ML GaSe/Ta<sub>2</sub>Se interface by ML-r2SCAN+rVV10 → unrelaxed W<sub>sep</sub> 0.28 J/m^2
ML InSe/ZrSiSe interface by ML-r2SCAN+rVV10 → unrelaxed W<sub>sep</sub> 0.28 J/m^2
ML BiOCl/Os(0001) interface by ML-r2SCAN+rVV10 → unrelaxed W<sub>sep</sub> 0.46 J/m^2
ML SnSe/Ti<sub>3</sub>C<sub>2</sub>Cl<sub>2</sub> interface by ML-r2SCAN+rVV10 → unrelaxed W<sub>sep</sub> 0.28 J/m^2
ML h-BN/Cd(0001) interface by ML-r2SCAN+rVV10 → unrelaxed W<sub>sep</sub> 0.32 J/m^2
monolayer ZrS2 on Ir(100) by ML-r2SCAN+rVV10 → unrelaxed W<sub>sep</sub> 2.34 J/m^2
ML SnSe<sub>2</sub>/Sn(100) interface by ML-r2SCAN+rVV10 → unrelaxed W<sub>sep</sub> 0.70 J/m^2
ML ZrNCl/Pt<sub>3</sub>Sn(111) interface by ML-r2SCAN+rVV10 → unrelaxed W<sub>sep</sub> 0.32 J/m^2
monolayer ZrNCl on RhTe2 by ML-r2SCAN+rVV10 → unrelaxed W<sub>sep</sub> 0.22 J/m^2
ML WS<sub>2</sub>/ZrSiS interface by ML-r2SCAN+rVV10 → unrelaxed W<sub>sep</sub> 0.30 J/m^2
ML MoSe<sub>2</sub>/In(101) interface by ML-r2SCAN+rVV10 → unrelaxed W<sub>sep</sub> 0.44 J/m^2
ML PbI<sub>2</sub>/Co(0001) interface by ML-r2SCAN+rVV10 → unrelaxed W<sub>sep</sub> 0.59 J/m^2
monolayer antimonene on Nb(100) by ML-r2SCAN+rVV10 → unrelaxed W<sub>sep</sub> 4.77 J/m^2
ML PtSe<sub>2</sub>/Ga(010) interface by ML-r2SCAN+rVV10 → unrelaxed W<sub>sep</sub> 0.87 J/m^2
monolayer MoSe2 on NbC(100) by ML-r2SCAN+rVV10 → unrelaxed W<sub>sep</sub> 0.67 J/m^2
ML MoSi<sub>2</sub>N<sub>4</sub>/Re(0001) interface by ML-r2SCAN+rVV10 → unrelaxed W<sub>sep</sub> 0.48 J/m^2
ML ZrNCl/In(001) interface by ML-r2SCAN+rVV10 → unrelaxed W<sub>sep</sub> 0.29 J/m^2
ML MoSe<sub>2</sub>/Ag(111) interface by ML-r2SCAN+rVV10 → unrelaxed W<sub>sep</sub> 0.71 J/m^2
ML α-In<sub>2</sub>Se<sub>3</sub> (tetrahedral In down)/TiN(100) interface by ML-r2SCAN+rVV10 → unrelaxed W<sub>sep</sub> 0.57 J/m^2
ML SnS<sub>2</sub>/Zn(10-10) interface by ML-r2SCAN+rVV10 → unrelaxed W<sub>sep</sub> 0.54 J/m^2
ML Bi<sub>2</sub>Se<sub>3</sub>/NbS<sub>2</sub> interface by ML-r2SCAN+rVV10 → unrelaxed W<sub>sep</sub> 0.27 J/m^2
monolayer WSe2 on 1T-TaS2 by ML-r2SCAN+rVV10 → unrelaxed W<sub>sep</sub> 0.33 J/m^2
ML BiOCl/Nb(110) interface by ML-r2SCAN+rVV10 → unrelaxed W<sub>sep</sub> 1.04 J/m^2
monolayer WSi2N4 on Zn(10-10) by ML-r2SCAN+rVV10 → unrelaxed W<sub>sep</sub> 0.35 J/m^2